Within ML-r²SCAN+rVV10, a Zr9S2(001)/ZrS(001) junction is found to have a contact potential of 0.2 eV.

Within ML-r²SCAN+rVV10, I4/mcm Zr2Ni(110) on Fm-3m Cu(100), fit 2 is found to have a contact potential of -1.1 eV.